Machine-learning estimates for known or invented materials

With ML-r²SCAN, we obtain for amorphous SiO2/HfO2 with a mixed-oxide dipole layer (50% Sr, 50% Y) (remark: a learned potential made the glass; this method failed a lab check; the HfO2 is largely crystalline) a gate threshold voltage shift of -0.839 V.